Estimates from a network trained on simulations for materials that may not exist (not first-principles results)

C₄₅B₃₈Si₁₇ glass (ρ = 1.973 g/cm³) by ML-r2SCAN+rVV10 (remark: a learned potential made the glass) → formation energy per atom 0.4 eV/atom
62Y₂O₃-34.7GeO₂-3.3B₂O₃ glass (mol%) by ML-r2SCAN+rVV10 (remark: a learned potential made the glass) → formation energy per atom -3.4 eV/atom
53HfO₂-37BaO-10ZrO₂ glass (mol%) by ML-r2SCAN+rVV10 (remark: a learned potential made the glass) → formation energy per atom -3.6 eV/atom
47.1In₂O₃-18.2Ga₂O₃-34.7SiO₂ glass (mol%) by ML-r2SCAN+rVV10 (remark: a learned potential made the glass) → formation energy per atom -2.1 eV/atom
non-crystalline Ta₈₄Zn₁₆ by ML-r2SCAN (remark: a learned potential made the glass) → formation energy per atom 0.2 eV/atom
35.2SnO₂-28.4ZnO-13.6In₂O₃-22.7GeO₂ glass (mol%) by ML-r2SCAN+rVV10 (remark: a learned potential made the glass) → formation energy per atom -1.7 eV/atom
Si₀.₈B₀.₂O₀.₂₈₆N₁.₀₇₆ glass by ML-r2SCAN+rVV10 (remark: a learned potential made the glass) → formation energy per atom -1.4 eV/atom
81ZrO₂-14.9Ta₂O₅-4.2Nb₂O₅ glass (mol%) by ML-r2SCAN+rVV10 (remark: a learned potential made the glass) → formation energy per atom -3.4 eV/atom
amorphous Si71Ge29 oxide by ML-r2SCAN+rVV10 (remark: a learned potential made the glass) → formation energy per atom -2.6 eV/atom
36.1Y₂O₃-63.9TiO₂ glass (mol%) by ML-r2SCAN+rVV10 (remark: a learned potential made the glass) → formation energy per atom -3.6 eV/atom
52.7Ta₂O₅-47.3TiO₂ glass (mol%) by ML-r2SCAN+rVV10 (remark: a learned potential made the glass) → formation energy per atom -3.1 eV/atom
Mg₀.₆₈Ba₀.₁₇Y₀.₁₅O₀.₅₇₂N₀.₃₃₆ glass by ML-r2SCAN+rVV10 (remark: a learned potential made the glass) → formation energy per atom -2.1 eV/atom
Hf₀.₅Al₀.₅O₀.₈₇₅N₀.₅₈₃ glass by ML-r2SCAN+rVV10 (remark: a learned potential made the glass) → formation energy per atom -2.6 eV/atom
non-crystalline Co₇₅P₁₇Si₈ by ML-r2SCAN (remark: a learned potential made the glass) → formation energy per atom -0.1 eV/atom
non-crystalline Fe₆₁P₁₇Zr₁₅Mo₇ by ML-r2SCAN (remark: a learned potential made the glass) → formation energy per atom -0.2 eV/atom
amorphous As56Ge21Se23 by ML-r2SCAN+rVV10 (remark: a learned potential made the glass) → formation energy per atom 0.0 eV/atom
amorphous Ni81B14C5 by ML-r2SCAN (remark: a learned potential made the glass) → formation energy per atom 0.0 eV/atom
30.2Ta₂O₅-28.4La₂O₃-27.6ZrO₂-13.8Al₂O₃ glass (mol%) by ML-r2SCAN+rVV10 (remark: a learned potential made the glass) → formation energy per atom -3.4 eV/atom
amorphous B51N36Si13 at 2.116 g/cm³ by ML-r2SCAN+rVV10 (remark: a learned potential made the glass) → formation energy per atom -0.5 eV/atom
amorphous B30N36La34 at 2.971 g/cm³ by ML-r2SCAN+rVV10 (remark: a learned potential made the glass) → formation energy per atom -1.0 eV/atom
54.8La₂O₃-27.4HfO₂-6.5B₂O₃-11.3BaO glass (mol%) by ML-r2SCAN+rVV10 (remark: a learned potential made the glass) → formation energy per atom -3.6 eV/atom
amorphous Al35Y27Hf21Ta17 oxide by ML-r2SCAN+rVV10 (remark: a learned potential made the glass) → formation energy per atom -3.5 eV/atom
a-SiTaOxNy (Si:Ta = 95:5, O:N = 95:5) by ML-r2SCAN+rVV10 (remark: a learned potential made the glass) → formation energy per atom -2.9 eV/atom
amorphous Ti62Ta38 oxide by ML-r2SCAN+rVV10 (remark: a learned potential made the glass) → formation energy per atom -3.2 eV/atom